Calculated results with some random noise added

formula; symmetry; system; functional; remark; transition level above valence band (+2/+1) [eV]
HfO2; Pca21; La on Hf's site next to Y on Hf's site; approximate HSE06; "the host may rearrange around La_Hf–Y_Hf(+2); the host may rearrange around La_Hf–Y_Hf(+1)"; 0.82